Surrogate-model predictions

crystal, system, theory, result
SiC, "vacancy-mediated In_Si (V_Si partner) carrying total charge +1, 3C", ML-estimated r2SCAN, activation energy for migration 6.67 eV
rock-salt MgO, B_Mg + V_Mg complex in charge state -1, surrogate r2SCAN, hopping barrier for long-range diffusion 2 eV